## Hf6Zr3Fe10As5 [Cmcm], (011) surface
ML-RPBE results
RPBE adsorption energy of CO: -2.28 eV

## junction between InxGa1−xP (x = 0.125) and ZnxMg1−xSe (x = 0.625), strained to Al0.75Ga0.25P (110)
ML-HSE06 + SOC results
remark: this method failed a lab check
ΔEc (Zn0.625Mg0.375Se relative to In0.125Ga0.875P): -0.20 eV